crystal, space group, theory, reflectance (633 nm) [%]
Ce3PrSc4Ag2Pt6, Pm, ML-r2SCAN, 53.7
YIr2Si, P63/mmc, ML-r²SCAN+rVV10, 57.5
Ca2Mg6NbNi12Au3, No. 82, ML-r2SCAN, 61.2
La2NiSnF, Cc, ML-r2SCAN, 45.1
PbCaLa2As4, No. 10, ML-r²SCAN+rVV10, 36.5
ScTa7NbAs2, No. 25, ML-r2SCAN, 55.9
YScSn3, No. 63, ML-r2SCAN, 56.0
Ca8Al2In, No. 12, ML-r2SCAN, 59.3
Sc6MnRuRh10, R-3c, ML-r2SCAN, 61.0
Zn5V2Al3Sn, No. 187, ML-r2SCAN, 56.8
Ta3Te, No. 182, ML-r2SCAN, 54.7
Mg18Al2Zn3Si15Rh, No. 139, ML-r2SCAN, 57.5
Ca4CuAuZn2, Amm2, ML-r2SCAN, 71.0
La2Pd2Zr3, No. 12, ML-r2SCAN, 62.0
BaSrZn2In2, No. 164, ML-r2SCAN, 60.0
CaSbTe, P4/nmm, ML-r²SCAN+rVV10, 54.7